Estimated by a model fitted to DFT

With ML-HSE06, we obtain for a nearest-neighbor pair of an extra, interstitial potassium atom and an extra, interstitial copper atom in β-SiC a binding energy, neutral complex from neutral partners of 0.92 eV. With ML-HSE06, we obtain for an empty O lattice site directly beside one Be atom in an interstitial position in monoclinic HfO2 in P21/c a binding energy (positive if they attract) (Fermi level at the conduction band's bottom) of 1.29 eV. With ML-estimated HSE06, we obtain for N occupying one S site adjacent to one As atom in place of a host Mo atom in bulk 2H-MoS2 a binding energy (positive if they attract) (Fermi level at the conduction band's bottom) of -0.36 eV. With ML-HSE06, we obtain for the Cr interstitial with one C atom in place of a host O atom as its nearest neighbour in baddeleyite (ZrO2) a charge-conserving binding energy for C_O(-1) + Cr_i(+1) → C_O–Cr_i(0) of 2.23 eV. Calculations on a vacancy on the Al sublattice directly beside a single Al vacancy in 2H-AlN with ML-HSE06 yield a E_B (neutral) of 0.84 eV. Calculations on one F atom in place of a host O atom paired with one P atom in place of a host O atom at nearest-neighbour distance in quartz (SiO2) in P3221 with surrogate HSE06 yield a binding energy (positive if they attract) (Fermi level at the valence band's top) of -1.2 eV. Calculations on one Mg atom in place of a host Hf atom directly beside Fe at a site normally held by Zr in HfZrO4 in Pc (an ordered alloy) with surrogate HSE06 yield a binding energy (Fermi level at the host's own trapped hole's level) of 0.41 eV. With ML-HSE06, we obtain for interstitial Li beside Te replacing a Si atom in silicon a binding energy (positive if they attract) (Te_Si(+2) + Li_i(+1) → Te_Si–Li_i(+3)) of -0.74 eV. With surrogate HSE06, we obtain for the 1NN complex of Y at a site normally held by Ga with Si at a site normally held by Ga in wurtzite GaN a binding energy of the neutral pair of 0.14 eV. With surrogate HSE06, we obtain for the Ge_Al-Nb_Al complex in θ-Al2O3 a binding energy (positive if they attract) (Ge_Al(+1) + Nb_Al(+1) → Ge_Al–Nb_Al(+2)) of -0.42 eV. With surrogate HSE06, we obtain for P on the O site next to an In vacancy in crystalline InGaZnO4, with Ga and Zn ordered in rows a binding energy of the pair in charge state +5 of 5.92 eV. Calculations on W at a site normally held by Si adjacent to Mg on the Si sublattice in hafnon, HfSiO4 with ML-HSE06 yield a reaction energy gain for Mg_Si(-2) + W_Si(+2) → Mg_Si–W_Si(0) of 1.44 eV. With surrogate HSE06, we obtain for Hf substituting for La next to Re on the La sublattice in hexagonal La2O3 a charge-conserving binding energy for Hf_La(+1) + Re_La(-1) → Hf_La–Re_La(0) of 0.46 eV. With ML-HSE06, we obtain for As on In's site next to S on O's site in bixbyite In2O3 a binding energy (positive if they attract) (As_In(+2) + S_O(+4) → As_In–S_O(+6)) of -1.23 eV.